Estimates, from a fitted model

For each compound: ML-estimated band gap [eV]; ML-estimated thermal conductivity λ [W/(m K)]; ML-estimated melting temperature [kelvin]; ML-estimated volume modulus [GPa]
Nb0.04Ta0.96NO: 2.25 6.5 2209 294
Tb(AlS2)3: 2.86 1.4 1448 60
Cs3AsS3: 3.04 0.57 892 14.9
KCaPS4: 3.76 1.6 1106 24.0
Au2ZnSn0.57As0.43S4: 1.66 0.75 1031 43.0
Te10B6Pb: 1.12 2.2 941 26.4
Ca0.03Sr0.97Si7P10: 1.31 3.8 1408 56
Tl3Ga9Si7Se8: 1.45 1.7 983 43.0
Eu6Er4Se6S9: 1.40 1.9 1695 65
Nd2Mn(SO)2: 1.95 2.5 1843 92
Cu3CrO4: 1.43 4.8 1570 139
TlTmS2: 1.99 1.3 1595 50.1
Au0.24Tl1.76O3 (space group Ia-3, #206): 1.99 2.7 1224 149
HfScCuS4 (space group Imma, #74): 1.24 1.8 1612 86
NaTa3(WO6)2: 2.02 2.9 1828 182
CaB4O7: 9.85 12 1392 164